Task: estimate the ML-DFT (r2SCAN) result for the (100) surface of Mg2FeNb3N6 (space group P21/m).
Answer: ΔE_ads(OH) at the r²SCAN level -1.13 eV